Rough figures, taken from calculations and perturbed at random

## c-silicon, nitrogen–tin complex (NSi–SnSi)
approximate HSE results
binding energy (positive if they attract) (N_Si(+1) + Sn_Si(0) → N_Si–Sn_Si(+1)): 0.44 eV

## 4H-silicon carbide, germanium on the silicon site next to vanadium on the silicon site
approximate HSE results
binding energy (positive if they attract) (Ge_Si(0) + vanadium_Si(+1) → Ge_Si–vanadium_Si(+1)): 0.31 eV

## monoclinic hafnium oxide (P2_1/c, monoclinic), strontium–yttrium complex (SrHf–YHf)
approximate HSE results
remark: the host may rearrange around Sr_Hf–Y_Hf(0); the host may rearrange around Sr_Hf(0)
binding energy (positive if they attract) (between neutral defects): 1.04 eV

## α-alumina, silicon–vacancy complex (SiAl–VAl)
approximate HSE results
remark: Si_Al–v_Al can rearrange into a lower defect; v_Al can rearrange into a lower defect
binding energy (positive if they attract) (Si_Al(+1) + v_Al(-1) → Si_Al–v_Al(0)): 0.9 eV

## beta-gallium oxide (C2/m, monoclinic), calcium–chlorine complex (CaGa–ClO)
approximate HSE results
binding energy (positive if they attract) (Ca_Ga(-1) + Cl_O(+1) → Ca_Ga–Cl_O(0)): 0.61 eV

## 2H-tungsten diselenide (P6_3/mmc, hexagonal), molybdenum–phosphorus complex (MoW–PSe)
approximate HSE results
binding energy (positive if they attract) (between neutral defects): -0.5 eV

## wurtzite aluminum nitride, beryllium–titanium complex (BeAl–TiAl)
approximate HSE results
binding energy (positive if they attract) (between neutral defects): 3.12 eV